{"formula": "Co2MnGa (11-22) surface", "sg": "No. 191", "xc": "ML-r²SCAN", "vacuum work function [eV]": 4.27}
{"formula": "ZnSe/GaAs0.875P0.125 on InP(001)", "xc": "ML-HSE06+SOC", "remark": "this method failed a lab check", "valence band offset Ev(first layer) − Ev(second layer) [eV]": -0.86}
{"formula": "ZnAs2", "sg": "No. 15", "xc": "ML-r²SCAN", "αV/3 at 300 K [×10⁻⁶ K⁻¹]": 8.3}
{"formula": "ZrHfOxNy glass (Zr:Hf = 59:41, O:N = 89:11)", "xc": "ML-r²SCAN", "remark": "a learned potential made the glass", "static relative permittivity": 23.5}